According to ML-r2SCAN+rVV10, the neutral V(Te) defect in orthorhombic PbDy₄Te₃ (space group Cmmm, No. 65) (Te-rich regime) has a defect formation energy of 4.27 eV.
According to ML-r2SCAN, a neutral O vacancy in Ba4Al6WO16 (space group I-4m2) (O-rich) has a defect formation energy of 5.82 eV.
According to ML-r2SCAN, a neutral C vacancy in Nb4PtC3 (space group P63/mmc) (C-rich) has a defect formation energy of 0.85 eV.
According to ML-r2SCAN, the neutral V(Pd) defect in monoclinic Pd₅CuHg₃ (space group C2/m, No. 12) (Pd-rich regime) has a defect formation energy of 0.64 eV.
According to ML-r2SCAN+rVV10, the neutral V(Sr) defect in orthorhombic Sr₂Pd₂La (space group Fdd2, No. 43) (Sr-rich regime) has a defect formation energy of 1.56 eV.
At the ML-r2SCAN level, the neutral V(O) defect in orthorhombic CrTi₁₅O₃₂ (space group Fmmm, No. 69) (O-rich regime) shows a defect formation energy of 2.49 eV.
At the ML-r2SCAN level, a neutral Tb vacancy in Tb2Ru2Ga (space group C2/c) (Tb-rich) shows a defect formation energy of 3.52 eV.
According to ML-r2SCAN, a neutral Ba vacancy in Ba6Au5N (space group R-3c) (Ba-rich) has a defect formation energy of 1.94 eV.
At the ML-r2SCAN level, a neutral Te vacancy in Sc3Te4 (space group Cmmm) (Te-rich) shows a defect formation energy of 3.64 eV.
At the ML-r2SCAN level, the neutral V(Sb) defect in tetragonal Ti₆Sb₆IrRu (space group I4₁md, No. 109) (Sb-rich regime) shows a defect formation energy of 2.26 eV.
According to ML-PBEsol, the neutral V(Mo) defect in tetragonal Mo₂CrB₂ (space group P4/mbm, No. 127) (Mo-rich regime) has a defect formation energy of 3.05 eV.
At the ML-r2SCAN level, the neutral V(Se) defect in triclinic Sr₁₆As₈Se₃S (space group P1̄, No. 2) (Se-rich regime) shows a defect formation energy of 4.92 eV.
According to ML-r2SCAN, the neutral V(Zr) defect in hexagonal ZrIr₃ (space group P6₃/mmc, No. 194) (Zr-rich regime) has a defect formation energy of 6.04 eV.
According to ML-r2SCAN+U, the neutral V(O) defect in triclinic SrZnCa(PO₄)₂ (space group P1̄, No. 2) (O-rich regime) has a defect formation energy of 4.62 eV.
At the ML-r2SCAN level, the neutral V(Sc) defect in monoclinic Sc₈Zn₂In (space group C2/m, No. 12) (Sc-rich regime) shows a defect formation energy of 1.23 eV.
According to ML-r2SCAN, a neutral Pt vacancy in Pt2Ga (space group Pnma) (Pt-rich) has a defect formation energy of 0.69 eV.